Neural-network predictions for real and hypothetical materials

Calculations on AcIr2(PO4)3 in R-3c with ML-r²SCAN+U yield a logarithmic volume derivative of the magnetic moment of 0.27.
With ML-r²SCAN+U+rVV10, we obtain for KCrI3 in C2/c a logarithmic volume derivative of the magnetic moment of 0.06.
Calculations on Sm3Mg3MnSi5W2 in P4/mmm with ML-r2SCAN meta-GGA (remark: 4f moments left out) yield a logarithmic volume derivative of the magnetic moment of 1.13.
Calculations on LaCoTl in P6_3/mmc with ML-r2SCAN meta-GGA yield a logarithmic volume derivative of the magnetic moment of 0.81.
Calculations on MnInGaTe4 in I-4 with ML-r²SCAN+rVV10 yield a logarithmic volume derivative of the magnetic moment of 0.09.
With ML-r2SCAN meta-GGA, we obtain for TiTaCr4 in C2/m a logarithmic volume derivative of the magnetic moment of 9.60.
Calculations on Ta2Nb2V2PdN in P-6m2 with ML-r2SCAN meta-GGA yield a logarithmic volume derivative of the magnetic moment of 6.44.
With ML-r2SCAN meta-GGA, we obtain for Ba7Ni2Se2 in Imm2 a logarithmic volume derivative of the magnetic moment of 0.79.
Calculations on Ti7FeSn3Pt in I4/m with ML-r2SCAN meta-GGA yield a logarithmic volume derivative of the magnetic moment of 2.22.
Calculations on Zr6FeBi2 in P-62m with ML-r2SCAN meta-GGA yield a logarithmic volume derivative of the magnetic moment of 2.10.
With ML-r2SCAN meta-GGA, we obtain for LuV2 in P63/mmc a logarithmic volume derivative of the magnetic moment of 3.05.
Calculations on MgFeIr9 in P63/mmc with ML-r2SCAN meta-GGA yield a logarithmic volume derivative of the magnetic moment of 1.00.
Calculations on Fe22Co7Sn in P-1 with ML-r2SCAN meta-GGA yield a logarithmic volume derivative of the magnetic moment of 0.48.
With ML-r²SCAN+U, we obtain for Ag2CuF6 in P-1 a logarithmic volume derivative of the magnetic moment of 0.02.
With ML-r2SCAN meta-GGA, we obtain for CuV3O8 in R-3 a logarithmic volume derivative of the magnetic moment of 0.07.
Calculations on TiRu3Fe8 in R3m with ML-r2SCAN meta-GGA yield a logarithmic volume derivative of the magnetic moment of 0.96.